Estimated by a model fitted to DFT

P-4m2 AlInP2(112) [zincblende (110)] on Fm-3m SrF2(110) | ML-predicted r²SCAN+rVV10 | separation work: 1 J m⁻²
film of PtSn2(110) on TiAl3(001) | ML-predicted r²SCAN+rVV10 | separation work: 2.3 J m⁻²
film of CuScS2(11-20) on PbSe(100) | ML-predicted r²SCAN+rVV10 | separation work: 0.9 J m⁻²
film of HfGeO4(001) on LiCl(100) | ML-predicted r²SCAN+rVV10 | separation work: 1 J m⁻²
film of CsICl2(11-20) on LaOF(101) | ML-predicted r²SCAN+rVV10 | separation work: 0.3 J m⁻²
La(111)/rock salt-type NbC(110) stack | ML-predicted r²SCAN+rVV10 (remark: this method has passed no lab check, and failed one on pairs that react) | ideal work of separation (W_sep): 3.8 J m⁻²
film of Ta2C(0001) on PdTe(0001) | ML-predicted r²SCAN+rVV10 | separation work: 3.4 J m⁻²
Fddd Ag2SO4(011) on Pm-3m KMgF3(110) | ML-predicted r²SCAN+rVV10 | separation work: 0.9 J m⁻²
film of V3Sb(110) on YGa2(11-20) | ML-predicted r²SCAN+rVV10 | separation work: 3.7 J m⁻²
film of TaB2(10-11) on YP(100) | ML-predicted r²SCAN+rVV10 | separation work: 1.5 J m⁻²
film of BiPO4(10-10) on trigonal La2O3(0001) | ML-predicted r²SCAN+rVV10 | separation work: 1.1 J m⁻²
film of BaF2(110) on CsH(110) | ML-predicted r²SCAN+rVV10 | separation work: 0.7 J m⁻²
Fm-3m TaN(100) on P42/nmc HfO2(001) | ML-predicted r²SCAN+rVV10 (remark: this method failed a lab check: work of separation) | separation work: 2.2 J m⁻²
Pm-3m BaSnO3(100) on P-3m1 SrMg2As2(10-11) | ML-predicted r²SCAN+rVV10 | separation work: 1.9 J m⁻²
film of Ti2O3(11-20) on Au(111) | ML-predicted r²SCAN+rVV10 | separation work: 1.2 J m⁻²
film of bcc W(111) on IrO2(100) | ML-predicted r²SCAN+rVV10 | separation work: 4.4 J m⁻²